Neural-network predictions for materials that may not exist

compound & space group & case & method & remark & result \\
\hline
PtCuHf2 & Pmmn & (001) surface & an ML model of the study of adsorption in HSE06 (starting from r2SCAN's structures) & - & adsorption energy of CO by HSE06 -1.82 eV \\
TiSn & Pnma & - & ML-r2SCAN & - & mean linear thermal expansion at 300 K 11.3 ppm/K \\
GaN covered by Ga$_{2}$Ge$_{2}$O$_{7}$ & - & - & ML-r2SCAN with hybrid band edges & a learned potential made the glass; this method failed a lab check & electron barrier 0.75 eV \\
DyO(OH) & P2$_{1}$/m & - & ML-r2SCAN & - & bulk modulus 116 GPa \\
GaN (gallium mononitride) & F$\bar{4}$3m & Si replacing Ga & ML-DD-RSH-CAM & further charges may be stable & transition level above valence band (+1/0) 3.46 eV \\
Rb$_{3}$Au$_{3}$Zn$_{4}$ & P$\bar{3}$m1 & Au vacancy hopping, path: the easiest & ML-r2SCAN on a learned potential's paths & - & migration barrier 1.06 eV \\
TiPd4Nb4 & Im-3m & - & ML-r2SCAN & - & shear modulus 55 GPa \\
Al$_{0.9375}$Ga$_{0.0625}$As$_{0.75}$Sb$_{0.25}$/InSb heterojunction grown on InP(001) & - & - & ML-HSE06 + SOC & this method failed a lab check & electron barrier from the first layer into the second -0.31 eV \\